Estimates for ideal, clean interfaces

| crystal | theory | remark | ideal work of separation (W_sep) [J/m^2] |
|---|---|---|---|
| I-42d AgInS2(101) with a Fd-3m LiGa(100) overlayer | estimated r²SCAN+rVV10 | this method failed a lab check: work of separation | 1.44 |
| Pm-3m MgPd(100) with a Pm-3n Nb3Pt(100) overlayer | estimated r²SCAN+rVV10 | - | 3.89 |
| Fm-3m Li2Te(111) on P63/mmc LiO(10-10) | estimated r²SCAN+rVV10 | - | 0.52 |
| P-421m AgYTe2(001) with a Fd-3m Ca2Ta2O7(100) overlayer | estimated r²SCAN+rVV10 | - | 1.63 |
| P42/mnm RuO2(101) with a Pm-3m YMg(111) overlayer | estimated r²SCAN+rVV10 | - | 7.09 |
| P4/mmm FePt(101) with a Cmmm BiTi8O7(010) overlayer | estimated r²SCAN+rVV10 | - | 2.9 |
| I-42d AgInSe2(101) with a Fm-3m Ag(111) overlayer | estimated r²SCAN+rVV10 | this method failed a lab check: work of separation | 0.96 |
| I4/mcm Zr2Si(101) with a P4/mbm Ta3B2(100) overlayer | estimated r²SCAN+rVV10 | - | 3.94 |